Machine-learning estimates, not calculations

According to ML-estimated r²SCAN+rVV10, sodalite-type Ca₄Al₆O₁₃(100) with a L12 ScRh₃(100) overlayer (remark: this method failed a lab check: work of separation) has a work of separation of 1.54 J/m².
At the ML-estimated r²SCAN+rVV10 level, tetragonal Bi₂O₂Se(101) with a tetragonal MoSi₂(110) overlayer (remark: this method failed a lab check: work of separation) shows a work of separation of 0.92 J/m².
According to ML-estimated r²SCAN+rVV10, Pb(111) on an AlF₃(11−20) substrate (remark: this method failed a lab check: a work of adhesion's change between two substrates) has a work of separation of 0.24 J/m².
According to ML-estimated r²SCAN+rVV10, cubic SnF₃(110) with an orthorhombic FeAl₆(100) overlayer (remark: this method failed a lab check: work of separation) has a work of separation of 1.98 J/m².
At the ML-estimated r²SCAN+rVV10 level, cubic GaP(100) with a rhombohedral LaCuO₂(01-12) overlayer shows a work of separation of 1.15 J/m².
According to ML-estimated r²SCAN+rVV10, half-Heusler LiZnN(100) with a tetragonal Pd₄Se(100) overlayer (remark: this method failed a lab check: work of separation) has a work of separation of 2.39 J/m².
According to ML-estimated r²SCAN+rVV10, AgMg(110) on an YPO₄(100) substrate (remark: this method failed a lab check: a work of adhesion's change between two substrates) has a work of separation of 0.71 J/m².
At the ML-estimated r²SCAN+rVV10 level, cubic InP(111)B with a cubic GaAs(111)B overlayer shows a work of separation of 1.62 J/m².
At the ML-estimated r²SCAN+rVV10 level, Fm-3m HgPo(100) on Cmcm YGe3(010) shows a work of separation of 1.95 J/m².
At the ML-estimated r²SCAN+rVV10 level, trigonal BaMg₂Bi₂(0001) with a hexagonal YCu₅(0001) overlayer (remark: this method failed a lab check: work of separation) shows a work of separation of 2.02 J/m².
According to ML-estimated r²SCAN+rVV10, cubic CoGa(110) with a hexagonal ScTe(10-13) overlayer has a work of separation of 2.19 J/m².
According to ML-estimated r²SCAN+rVV10, orthorhombic AuSn₄(001) with a hexagonal PtSb(10-11) overlayer has a work of separation of 1.8 J/m².
According to ML-estimated r²SCAN+rVV10, rhombohedral LaAlO₃(01-12) with a CsCl-type TlCl(100) overlayer has a work of separation of 1.08 J/m².
At the ML-estimated r²SCAN+rVV10 level, Pnma NiGe(011) on Pm-3m LaCd(110) shows a work of separation of 2.74 J/m².
At the ML-estimated r²SCAN+rVV10 level, P4/mmm TiAl(001) on F-43m AlSb(110) (remark: this method failed a lab check: work of separation) shows a work of separation of 2.64 J/m².
According to ML-estimated r²SCAN+rVV10, Ta(110) on a MgTiO₃(0001) substrate (remark: this method failed a lab check: a work of adhesion's change between two substrates) has a work of separation of 1.85 J/m².